Crystal	Theory	Remark	Hole barrier from the first layer into the second [eV]
Zn0.4375Mg0.5625Se/In0.625Ga0.375As on InP(001)	ML-HSE06 with spin–orbit coupling	this method failed a lab check	-1.37
AlAsP (93.75% P)/SiGe (15.625% Ge), (001) orientation, at the in-plane lattice constant of GaP	ML-HSE06 with spin–orbit coupling	this method failed a lab check	-0.91
Zn0.375Cd0.625Se/Zn0.4375Cd0.1875Mg0.375Se0.5625Te0.4375 on Zn0.625Cd0.375Se(001)	ML-HSE06 with spin–orbit coupling	this method failed a lab check	-0.36
AlSb/InGaSb (31.25% In), (001) orientation, at the in-plane lattice constant of In0.5Ga0.5P0.5Sb0.5	ML-HSE06 with spin–orbit coupling	this method failed a lab check	-0.56